Estimated by a model fitted to DFT

At the ML-predicted r²SCAN+rVV10 level, cubic LaAlO3 (110) with a hexagonal NbN (10-11) overlayer (remark: this method failed a lab check: work of separation) shows a work of separation of 2.63 J/m^2.
According to ML-predicted r²SCAN+rVV10, MgSiN2 (100) with a Ni3B (001) overlayer (remark: this method failed a lab check: work of separation) has a work of separation of 3.44 J/m^2.